{"formula": "lithium metaantimonate", "sg": "R-3", "xc": "ML-r2SCAN", "vibrational free energy (298 K) [meV/atom]": 50}
{"formula": "La7ScAl8O24", "sg": "Pm-3m", "xc": "ML-r2SCAN", "vibrational free energy (298 K) [meV/atom]": 48}
{"formula": "Cs6CaO4", "sg": "P63mc", "xc": "ML-r2SCAN+rVV10", "vibrational free energy (298 K) [meV/atom]": -50}
{"formula": "MgGaSbSe", "sg": "R3m", "xc": "ML-r2SCAN+rVV10", "vibrational free energy (298 K) [meV/atom]": -28}
{"formula": "RbTlCr6S6", "sg": "P63/m", "xc": "ML-r2SCAN+rVV10", "vibrational free energy (298 K) [meV/atom]": -14}
{"formula": "RbCuZnTe2", "sg": "I-4m2", "xc": "ML-r2SCAN+rVV10", "vibrational free energy (298 K) [meV/atom]": -64}
{"formula": "Au2(SeCu3)2(SeCu4)", "sg": "Cmc21", "xc": "ML-r2SCAN+rVV10", "vibrational free energy (298 K) [meV/atom]": -44}
{"formula": "YAuGe", "sg": "P63mc", "xc": "ML-r2SCAN", "vibrational free energy (298 K) [meV/atom]": -47}
{"formula": "Ta3Cu", "sg": "Pm-3n", "xc": "ML-r2SCAN", "vibrational free energy (298 K) [meV/atom]": -42}
{"formula": "ZnAlON", "sg": "Pca21", "xc": "ML-r2SCAN", "vibrational free energy (298 K) [meV/atom]": 58}
{"formula": "Ba2B2O5", "sg": "P212121", "xc": "ML-r2SCAN", "vibrational free energy (298 K) [meV/atom]": 52}
{"formula": "BaRhV2O8", "sg": "P-3", "xc": "ML-r2SCAN+U", "vibrational free energy (298 K) [meV/atom]": 38}